Machine-learning estimates, not calculations

formula	method	remark	work of separation W_sep [J m-2]
Fm-3m Li2Se(111) on P-3m1 CaCd2As2(0001)	ML-predicted r2SCAN+rVV10	-	0.91
Ru(10-10)/ZrW2(100)	ML-predicted r2SCAN+rVV10	-	5.61
ScGe(001)/Hf3Si2(110)	ML-predicted r2SCAN+rVV10	-	2.95
Pa-3 CuS2(100) on Pnma SrZrO3(101)	ML-predicted r2SCAN+rVV10	this method failed a lab check: work of separation	0.71
TiAl(101)/AlAs(100)	ML-predicted r2SCAN+rVV10	this method failed a lab check: work of separation	2.23
ZrAl3(101)/K2O(111)	ML-predicted r2SCAN+rVV10	this method failed a lab check: work of separation	0.48
Ti(0001)/Cu3Sn(100)	ML-predicted r2SCAN+rVV10	-	3.59
Mg(10-11)/AlB2(10-12)	ML-predicted r2SCAN+rVV10	-	2.02
BiFeO3(11-20)/LaTaO4(100)	ML-predicted r2SCAN+rVV10	-	1.58
Imm2 Cu2GeTe3(010) on R-3 Mo3Te4(01-12)	ML-predicted r2SCAN+rVV10	-	0.49
Sc2C(0001)/NiB(010)	ML-predicted r2SCAN+rVV10	-	3.66
CuAl(001)/Fe(111)	ML-predicted r2SCAN+rVV10	-	3.52
Pm-3m ScPt3(110) on I4mm BaSrTi2O6(100) [perovskite (110)]	ML-predicted r2SCAN+rVV10	this method failed a lab check: work of separation	1.73
Fm-3m Al(100) on R32 Ni3Se2(11-20)	ML-predicted r2SCAN+rVV10	-	3.43
PtGe(001)/AlB2(10-12)	ML-predicted r2SCAN+rVV10	-	2
Nb3Te(111)/Re(0001)	ML-predicted r2SCAN+rVV10	-	4.14
Pm-3m FeCo(110) on P4mm BaTiO3(100)	ML-predicted r2SCAN+rVV10	this method failed a lab check: work of separation	1.75
Ni3P(101)/Na3P(10-10)	ML-predicted r2SCAN+rVV10	this method failed a lab check: work of separation	1.45
Ti6Ge5(010)/MnPd(110)	ML-predicted r2SCAN+rVV10	-	3.06
Cmcm NiB(110) on Pm-3m NbRh3(100)	ML-predicted r2SCAN+rVV10	-	4.29
La(001) on VSi2(0001) (C40 type)	ML-predicted r2SCAN+rVV10	this method has passed no lab check, and failed one on pairs that react	2.59
Pm-3m MgPd(100) on P2/c ScTaO4(110)	ML-predicted r2SCAN+rVV10	this method failed a lab check: work of separation	1.05
LaCuO2(01-12)/TbPO4(110)	ML-predicted r2SCAN+rVV10	-	0.88
ScSi(010)/InP(111)A	ML-predicted r2SCAN+rVV10	this method failed a lab check: work of separation	1.55